Q: What does ML-r2SCAN meta-GGA give for SrSb2Te4 (#12)?
A: The vibrational free energy (50 K) is 14.8 meV/atom.

Task: estimate the ML-r2SCAN meta-GGA result for Fe3Ti4N (#221).
Answer: vibrational free energy (50 K) 49.0 meV/atom

Q: What does ML-r2SCAN meta-GGA give for YGa2AlB4O12 (#5)?
A: The vibrational free energy (50 K) is 103.8 meV/atom.

Q: What does ML-r2SCAN meta-GGA give for Cu2VSr2P3O14 (#2)?
A: The vibrational free energy (50 K) is 83.1 meV/atom.